Machine-learning estimates, not calculations

Calculations on the F_Te-Cr_i pair in zinc-blende ZnTe with surrogate HSE06 yield a pair binding energy for a Fermi level at the valence band's top of -0.19 eV. Calculations on a single Ge atom replacing Si in the first coordination shell of the O-on-C substitution in 3C-SiC with ML-HSE06 yield a stabilization energy of the pair in Ge_Si(0) + O_C(+1) → Ge_Si–O_C(+1) of 0.26 eV. Calculations on the Ru interstitial [0] in TiO2 (anatase) with ML-predicted r2SCAN yield an activation energy for migration of 1.32 eV. Calculations on B substituting for In paired with a Ga_P substitution in zinc-blende InP in F-43m with ML-estimated HSE06 yield a pair binding energy at total charge +4 of 0.95 eV.